wurtzite-stannite Cu2HgSiSe4, Nd_Hg defect; ML-r2SCAN with HSE06 band edges (remark: further charges may be stable; 4f levels left out); (1+/0) level relative to the valence band maximum 1.0 eV
Ba9Sr2Mn3W3O26 (F-43m), Ba_i defect; ML-DD-RSH-CAM (remark: further charges may be stable); (1+/0) level relative to the valence band maximum 4.0 eV
Tb3ONS2 (C2/m), O vacancy; ML-DD-RSH-CAM (remark: further charges may be stable; 4f levels left out); (1+/0) level relative to the valence band maximum 3.0 eV
Ag8SiTe6 (Pmn21), Ag_i defect; ML-DD-RSH-CAM (remark: further charges may be stable); (1+/0) level relative to the valence band maximum 1.1 eV
ZnSnAs2 (zinc tin arsenide) (R3m), V_Sn defect; ML-HSE06 (remark: further charges may be stable); (1+/0) level relative to the valence band maximum 0.1 eV
V2Te6P4O27 (Cm), O_i defect; ML-HSE06 (remark: further charges may be stable); (1+/0) level relative to the valence band maximum 1.0 eV
Ca3Al2As4 (C2/c), interstitial As; ML-HSE06 (remark: further charges may be stable); (1+/0) level relative to the valence band maximum 0.3 eV
MgS (magnesium sulfide) (Fm-3m), Al_Mg defect; ML-r2SCAN with HSE06 band edges (remark: further charges may be stable); (1+/0) level relative to the valence band maximum 3.6 eV
BaAl4Se7 (Pmn21), Al on Ba's site; ML-DD-RSH-CAM (remark: further charges may be stable); (1+/0) level relative to the valence band maximum 1.8 eV
La2O3 (lanthana) (P-421c), N_O defect; ML-DD-RSH-CAM (remark: further charges may be stable); (1+/0) level relative to the valence band maximum 2.6 eV
CaLaAgTe3 (P21/m), Ga_Ca defect; ML-HSE06 (remark: further charges may be stable); (1+/0) level relative to the valence band maximum 0.5 eV
BaGa(BO3)F2 (P63/m), Nd_Ba defect; ML-r2SCAN with HSE06 band edges (remark: further charges may be stable; 4f levels left out); (1+/0) level relative to the valence band maximum 5.9 eV
strontium magnesium ruthenium oxide (Sr$_{3}$MgRu$_{2}$O$_{9}$) (#164), dysprosium replacing ruthenium; ML-r2SCAN with HSE06 band edges (remark: further charges may be stable; 4f levels left out); (1+/0) level relative to the valence band maximum 0.7 eV
Sr(NO3)2 (strontium nitrate) (Pa-3), Cl_O defect; ML-HSE06 (remark: further charges may be stable); (1+/0) level relative to the valence band maximum 2.3 eV
ZrOS (zirconium oxysulfide) (P213), F_S defect; ML-HSE06 (remark: further charges may be stable); (1+/0) level relative to the valence band maximum 3.6 eV
Ba6Zr3TeO15 (I41/a), F_O defect; ML-HSE06 (remark: further charges may be stable); (1+/0) level relative to the valence band maximum 3.7 eV
SrCuScSe2S (Cmcm), C_Se defect; ML-DD-RSH-CAM (remark: further charges may be stable); (1+/0) level relative to the valence band maximum 0.5 eV
CaV2O6 (C2/m), N on O's site; ML-HSE06 (remark: further charges may be stable); (1+/0) level relative to the valence band maximum 1.5 eV
Fr2Te3 (Cmc21), Te vacancy; ML-HSE06 (remark: further charges may be stable); (1+/0) level relative to the valence band maximum 0.5 eV
La3Re5O22 (R-3), Cl on O's site; ML-r2SCAN with HSE06 band edges (remark: further charges may be stable); (1+/0) level relative to the valence band maximum 3.5 eV
MgBeSe2 (I-42d), Mn on Mg's site; ML-DD-RSH-CAM (remark: further charges may be stable); (1+/0) level relative to the valence band maximum 0.2 eV
SrThN2 (R-3m), O_N defect; ML-HSE06 (remark: further charges may be stable); (1+/0) level relative to the valence band maximum 1.8 eV
GaTaO4 (Cmmm), W on Ta's site; ML-HSE06 (remark: further charges may be stable); (1+/0) level relative to the valence band maximum 2.8 eV
TiO2 (P21/c), interstitial H; ML-r2SCAN with HSE06 band edges (remark: further charges may be stable); (1+/0) level relative to the valence band maximum 3.4 eV
CuHg2AlSe4 (I-4), Mg_Cu defect; ML-HSE06 (remark: further charges may be stable); (1+/0) level relative to the valence band maximum 0.8 eV
BeHgSe2 (P3m1), Se_Hg defect; ML-HSE06 (remark: further charges may be stable); (1+/0) level relative to the valence band maximum 0.3 eV
NiF2 (P42/mnm), V on Ni's site; ML-HSE06 (remark: further charges may be stable); (1+/0) level relative to the valence band maximum 3.6 eV
GeTaO4 (P212121), Ta_Ge defect; ML-HSE06 (remark: further charges may be stable); (1+/0) level relative to the valence band maximum 3.3 eV
Bi12TiO20 (I23), Nb_Ti defect; ML-HSE06 (remark: further charges may be stable); (1+/0) level relative to the valence band maximum 3.4 eV
SrAu2O4 (C2/m), V_O defect; ML-r2SCAN+rVV10 with HSE06 band edges (remark: further charges may be stable); (1+/0) level relative to the valence band maximum 0.9 eV
NaAuO2 (sodium aurate) (P21/c), Au_i defect; ML-r2SCAN with HSE06 band edges (remark: further charges may be stable); (1+/0) level relative to the valence band maximum 2.1 eV